Output of a DFT surrogate for possibly hypothetical materials (not calculations)

Ca4RuSn in C2/c | ML-r²SCAN | degree of transport spin polarisation 1 %
NbMnSbTe₆ in P3̄1c | ML-r²SCAN+U | degree of transport spin polarisation 21 %
Sc2FeSi in P4/mmm | ML-r²SCAN | degree of transport spin polarisation 37 %
Ru₃O₈ in Cmmm | ML-r²SCAN+U | degree of transport spin polarisation 9 %
IrCu₄Al₁₃ in Amm2 | ML-r²SCAN | degree of transport spin polarisation 11 %
Co2SnGeP2 in R3m | ML-r²SCAN | degree of transport spin polarisation 26 %
Ba2Y4AlFe3Bi2 in P4/mmm | ML-r²SCAN+rVV10 | degree of transport spin polarisation 24 %
Co₃Mg₁₄Ca₆Ge in P4/n | ML-r²SCAN | degree of transport spin polarisation 27 %